Approximate values from a learned model for possibly hypothetical materials:

ML-r2SCAN+U gives trigonal Ba8MnAs6O24 (P-3m1, no. 164) an electron effective mass of 0.50 m0.